Surrogate-model predictions

ferroelectric orthorhombic HfO2, nearest-neighbour pair of substitutional P on the O site and substitutional Ca on the Hf site | ML-predicted HSE06 | energy gain upon Ca_Hf(-2) + P_O(-1) → Ca_Hf–P_O(-3) -0.41 eV
wurtzite ZnO, Mo at a site normally held by Zn with an extra H atom between lattice sites as its nearest neighbour | ML-predicted HSE06 | binding energy of the +2 complex -0.46 eV
zinc-blende SiGe, Sb_Si-F_i complex, an ordered alloy | ML-predicted HSE06 | binding energy with pair and constituents neutral 1.5 eV
wurtzite GaN in P63mc, chlorine in place of one nitrogen atom paired with a Lu_Ga substitution | ML-predicted HSE06 | binding energy (positive if they attract) (between neutral defects) 0.15 eV
cubic Sc2O3, Ti on Sc's site next to interstitial Cu | surrogate HSE06 | binding energy for E_F pinned at the conduction band's bottom 0.27 eV
In0.5Ga0.5As, with In and Ga in alternate (001) planes (the real alloy is mostly random), Mn on Ga's site next to interstitial F | ML-estimated HSE06 | pair binding energy at total charge 0 0.54 eV
monoclinic ZrO2 in P21/c, La substituting for Zr beside In on the Zr site | surrogate HSE06 | binding energy for E_F pinned at the host's own trapped hole's level 0.98 eV
α-Al2O3, Hf in place of one Al atom paired with Li in place of one Al atom | ML-HSE06 | binding energy (positive if they attract) (between neutral defects) 6.54 eV